Estimated by a model fitted to DFT

crystal	functional	remark	ideal work of separation [J/m2]
TiAl(101) (P4/mmm)/Cu3Al(100) (Pmmn)	ML-predicted r2SCAN+rVV10	-	3.25
YGe(111) (Cmcm)/CoAl(111) (Pm-3m)	ML-predicted r2SCAN+rVV10	-	3.3
Ta2Si(112) (I4/mcm)/Si2N2O(010) (Cmc21)	ML-predicted r2SCAN+rVV10	this method failed a lab check: work of separation	3
Al2SiO5(101) with a Pd(111) overlayer	ML-predicted r2SCAN+rVV10	this method failed a lab check: a work of adhesion's change between two substrates	0.9
corundum-type Al2O3(11−20) with a RuAl(110) overlayer	ML-predicted r2SCAN+rVV10	this method failed a lab check: a work of adhesion's change between two substrates	1.76
MoSi2(101) (I4/mmm)/InS(010) (Pnnm)	ML-predicted r2SCAN+rVV10	this method failed a lab check: work of separation	1.79
TiN(001) on MgB2(10−11) (aluminium diboride structure)	ML-predicted r2SCAN+rVV10	this method has passed no lab check, and failed one on pairs that react	1.98
MoSi2(110) (I4/mmm)/MgB2(0001) (P6/mmm)	ML-predicted r2SCAN+rVV10	-	4.2
Ta-terminated Ta2N(10−11) with a CuPd(110) overlayer	ML-predicted r2SCAN+rVV10	this method has passed no lab check, and failed one on pairs that react	4.47
TiAl3(001) (I4/mmm)/CoSi2(110) (Fm-3m)	ML-predicted r2SCAN+rVV10	-	3.79
Ta-terminated ε-TaN-type TaN(0001) with a La(001) overlayer	ML-predicted r2SCAN+rVV10	this method has passed no lab check, and failed one on pairs that react	3.57
YIr2(110) (Fd-3m)/Cu(110) (Fm-3m)	ML-predicted r2SCAN+rVV10	-	3.67
Ta2N(10-10) (P-31m)/ScRh3(111) (Pm-3m)	ML-predicted r2SCAN+rVV10	-	4.38
OsB2(210) with a Mo(110) overlayer	ML-predicted r2SCAN+rVV10	this method has passed no lab check, and failed one on pairs that react	4.55
V3B2(201) (P4/mbm)/KN3(112) (I4/mcm)	ML-predicted r2SCAN+rVV10	this method failed a lab check: work of separation	0.95
I4/mcm Ta2Ni(101) on Pnma CuSbS2(001)	ML-predicted r2SCAN+rVV10	this method failed a lab check: work of separation	3.71